None of the values below was calculated or measured; each is a machine-learned estimate of what the named method would yield. Some random noise has been added.

The estimated HSE06 result for the total binding energy of a dopant-vacancy complex of composition BBiV in Si (Fd-3m) (remark: all defects neutral) is 3.1 eV.
We consider the nearest-neighbour pair of an interstitial Nb atom and an interstitial Co atom in germanium, for which the estimated HSE06 pairing energy (isolated neutral defects minus neutral pair, positive if bound) is about 1.5 eV.
With estimated HSE06, the interstitial trapping energy (energy before capture minus energy after, neutral charge states throughout) for the vacancy-dopant cluster Al3V in Ge (Fd-3m) with one Ag atom in an interstitial position attached is 3.3 eV.
Estimated HSE06 incremental binding energy (separate cluster and interstitial minus the combined complex, all neutral) for the defect in Si (Fd-3m) made by adding a single H interstitial to a vacant site bordered by two Zn in substitutional positions: 2.5 eV.
Estimated HSE06 predicts the neutral-pair binding energy (positive when the pair is more stable than its separate neutral parts) for Ge (Fd-3m) containing Br substituting for Ge and the Ga_Ge substitutional defect as nearest neighbours to be 1.66 eV.
In the case of the vanadium interstitial and a single Ni atom replacing Si on neighbouring sites in SiGe, the neutral-state binding energy from estimated HSE06 is about 2.22 eV.
We report the estimated HSE06 binding energy (separated minus paired, all defects neutral) for a complex of the Ru_Si substitutional defect and an extra Pd atom between lattice sites at nearest-neighbour separation in SiGe, ordered as zinc blende (the real alloy is random) as 1.3 eV.
This section concerns the first-neighbour pair formed by the Y_Si substitutional defect and a vacancy in silicon (remark: all defects neutral), whose binding energy in estimated HSE06 is 3.9 eV.
With estimated HSE06, the interstitial detachment energy (cost of moving the added interstitial far from the cluster, all species neutral) for F at an interstitial site added to a monovacancy with one As substituted in its first shell in Si (Fd-3m) is 3.0 eV.
For the Hf interstitial added to the Te4V cluster in germanium, we find the estimated HSE06 interstitial detachment energy (cost of moving the added interstitial far from the cluster, all species neutral) to be 1.12 eV.
Note on one Cu atom in an interstitial position in the first coordination shell of Nb on the Si sublattice in SiGe, ordered as zinc blende (the real alloy is random): defect-pair binding energy (all species neutral, positive for attraction) with estimated HSE06 is 2.01 eV.
For a pair of adjacent defects in SiGe, ordered as zinc blende (the real alloy is random) comprising the Pt_i defect and Se on the Ge sublattice, the binding energy (drop in energy from two distant neutral defects to one neutral pair) at the estimated HSE06 level of theory is 1.34 eV.
For the defect in Ge (Fd-3m) made by adding an extra F atom between lattice sites to the BeV cluster, the estimated HSE06 trapping energy (energy released when the neutral cluster binds one more neutral interstitial) is 2.8 eV.
For silicon containing one S atom in an interstitial position attached to the vacancy-centred As2V cluster, the estimated HSE06 interstitial binding energy (relative to the existing neutral cluster and a distant neutral interstitial, positive if bound) is about 3.1 eV.
In estimated HSE06, the pair dissociation energy (energy needed to split the neutral pair into isolated neutral defects) associated with B occupying one Ge site adjacent to the Pt_Ge substitutional defect in SiGe (F-43m) is -0.2 eV.
In the estimated HSE06 description of the first-neighbour pair formed by an interstitial vanadium atom and Hf at an interstitial site in SiGe, ordered as zinc blende (the real alloy is random), the complex binding energy (sum of the two neutral formation energies minus that of the neutral pair) is 1.2 eV.
With the estimated HSE06 functional, the association energy (energy released on pairing, with all species neutral) for the nearest-neighbour configuration of substitutional H on the Si site and one Cd atom in place of a host Ge atom in SiGe, ordered as zinc blende (the real alloy is random) works out to 1.74 eV.
